ML-r²SCAN+U shifted to the HSE06 gap gives NiCo2(PO4)2 (space group P-1) a birefringence at a wavelength of 589 nm of 0.040. ML-r²SCAN+rVV10 shifted to the HSE06 gap predicts that RbGdCdTe3 (space group Cmcm) has a birefringence at a wavelength of 589 nm of 0.28. ML-r²SCAN shifted to the HSE06 gap predicts that Bi2MgO4 (space group Fdd2, no. 43) has a birefringence at a wavelength of 589 nm of 0.149. ML-r²SCAN shifted to the HSE06 gap + SOC predicts that Br2INa3 (space group P-3m1, no. 164) has a birefringence at a wavelength of 589 nm of 0.0037. ML-r²SCAN shifted to the HSE06 gap predicts that BrLi3OPoS2 (space group P-1, no. 2) has a birefringence at a wavelength of 589 nm of 0.67. ML-r²SCAN shifted to the HSE06 gap + SOC gives Sc2S3 (scandium(III) sulfide) (space group P2_1/m, no. 11) a birefringence at a wavelength of 589 nm of 0.137. ML-r²SCAN shifted to the HSE06 gap predicts that AgO2Y (space group R-3m, no. 166) has a birefringence at a wavelength of 589 nm of 0.086. ML-r²SCAN shifted to the HSE06 gap gives AlF6Na2Tl (space group R-3, no. 148) a birefringence at a wavelength of 589 nm of 0.0090.